Machine-learning estimates for known or invented materials (not first-principles results).

Within ML-r²SCAN, Tb$_{3}$Ni$_{2}$Ga$_{9}$ (No. 71) is found to have a lowest bulk plasmon energy of 15 eV. Within ML-r²SCAN, BaMg$_{9}$Ag$_{3}$ (No. 12) is found to have an elastic modulus (E) of 52 GPa. SnI$_{4}$O$_{11}$ (No. 64) was studied in ML-r²SCAN with spin–orbit coupling, where its spin-splitting energy ΔE (VB) equals 0.0 meV. Within ML-r²SCAN+U, Ni2Tc3O8 (C2/m) (at 300 K) is found to have a lattice thermal conductivity along the c axis of 21 W/m·K.